Estimates, from a fitted model

Columns: ML-estimated enthalpy of formation [eV/atom]; ML-estimated characteristic Debye temperature [kelvins]; ML-estimated shear modulus G [GPa]
SrTi2O4 = -3.3 603 89
Fm-3m K2NaLuCl6 = -2.4 213 11.1
LiSrN = -0.60 372 30.9
thallous triiodide = -0.34 92.1 5.8
F6GeSr = -3.3 292 20.4
Mg6V2Bi8Pb3O29 = -1.8 302 36.9
tribarium dinitride = -0.67 164 13.7
cesium hexafluorostannate(IV) (Fm-3m) = -3.0 167 8.8